Machine-learning estimates for possibly hypothetical materials

Compound & Functional & Remark & ε(0) \\
\hline
glassy ZrAlBOx (Zr:Al:B = 44:34:22) & ML-r2SCAN & a learned potential made the glass & 13.8 \\
amorphous Ge75B25 oxide & ML-r2SCAN & a learned potential made the glass & 5.13 \\
a-Ga0.51In0.27Sn0.15Zn0.07O1.54 & ML-r2SCAN & a learned potential made the glass & 13.5 \\
amorphous Te55Se45 oxide & ML-r2SCAN & a learned potential made the glass & 18.0 \\